Estimates for ideal, clean interfaces

Compound	Functional	Remark	Work of separation [J/m^2]
tetragonal zirconium dihydride (112) on cubic MgAg(100)	ML-predicted r2SCAN+rVV10	-	2.05
cubic YIr<sub>2</sub>(110) on hexagonal manganese bismuth (10-10)	ML-predicted r2SCAN+rVV10	-	2.86
hcp osmium(0001) on cubic LuRh<sub>2</sub>(100)	ML-predicted r2SCAN+rVV10	-	4.28
bcc tungsten(100) on fcc actinium(100)	ML-predicted r2SCAN+rVV10	-	2.7
tetragonal ditantalum boride (211) on bcc sodium(100)	ML-predicted r2SCAN+rVV10	-	1.3
cubic zirconium dodecaboride (110) on cubic cadmium selenide (110)	ML-predicted r2SCAN+rVV10	this method failed a lab check: work of separation	1.39
monoclinic Ta<sub>6</sub>S(100) on monoclinic scandium niobate (110)	ML-predicted r2SCAN+rVV10	this method failed a lab check: work of separation	2.06
rhombohedral indium fluoride (0001) on tetragonal silver gallium sulfide (101)	ML-predicted r2SCAN+rVV10	-	0.41
α-CdP<sub>2</sub>(100) on hexagonal YCuO<sub>2</sub>(11-22)	ML-predicted r2SCAN+rVV10	-	0.78
hexagonal tungsten carbide (11-20) on hexagonal SrP(10-10)	ML-predicted r2SCAN+rVV10	this method failed a lab check: work of separation	2.22
cubic strontium chloride (110) on ferroelectric orthorhombic hafnium oxide (110)	ML-predicted r2SCAN+rVV10	-	1.48
C2/m NbAs2(20-1) on P4/nmm LaOF(101)	ML-predicted r2SCAN+rVV10	this method failed a lab check: work of separation	0.8
osmium(0001) bonded to alumina(01−12) (corundum type)	ML-predicted r2SCAN+rVV10	this method failed a lab check: a work of adhesion's change between two substrates	1.5
tetragonal zirconium silicon sulfide (001) on Chevrel-phase Mo<sub>3</sub>Te<sub>4</sub>(10-11)	ML-predicted r2SCAN+rVV10	-	0.53
cubic carbon(110) on monoclinic barium bismuthate (111)	ML-predicted r2SCAN+rVV10	-	2.27
δ-NbN(100) on B2 YAg(111)	ML-predicted r2SCAN+rVV10	-	1.88